Surrogate-model predictions

N in interstitial configuration carrying total charge +2 in SiC (3C) was studied in ML-predicted HSE06, where its diffusion barrier equals 2.58 eV.